Rough figures, taken from calculations and perturbed at random

1. 3C-SiC, interstitial Pt atom with charge 0: approximate r2SCAN hopping barrier for long-range diffusion (in all three dimensions) 2.41 eV
2. silicon, V_Si defect and one P atom in place of a host Si atom on neighbouring sites: approximate HSE06 binding energy (positive if they attract) (between neutral defects) 1.75 eV
3. zircon, ZrSiO4, P on Si's site next to P on Si's site: approximate HSE06 binding energy with the Fermi level at the valence band's top -0.35 eV
4. o-HfO2 in Pca21, Mg at a site normally held by Hf adjacent to F substituting for O: approximate HSE06 (remark: the host may rearrange around F_O–Mg_Hf(+2); a lower state of F_O–Mg_Hf(+2) may be missing; the host may rearrange around F_O–Mg_Hf(+1)) (+2/+1) level measured from the valence band maximum 0.47 eV
5. TaC, Mg substituting Ta and migrating via a Ta vacancy, rock-salt: approximate r2SCAN (remark: The lowest form has the vacancy as far from the guest as the definition allows, so they may repel, and be kept together only by the definition) hopping barrier for long-range diffusion (in all three dimensions) 5.19 eV
6. h-BN in P63/mmc, nitrogen in place of one boron atom next to substitutional nitrogen on the boron sublattice: approximate HSE06 binding energy (positive if they attract) (N_B(+1) + N_B(+1) → N_B–N_B(+2)) -1.18 eV
7. baddeleyite (ZrO2), first-neighbour pair formed by a single Ge atom replacing Zr and the N-on-O substitution: approximate HSE06 energy of the +4/+3 transition below the conduction band bottom 4.4 eV
8. bixbyite In2O3 in Ia-3, N_O-V_O complex: approximate HSE06 (remark: the host may rearrange around N_O–v_O(+4)) energy lowering upon pairing, N_O(+2) + v_O(+2) → N_O–v_O(+4) -0.58 eV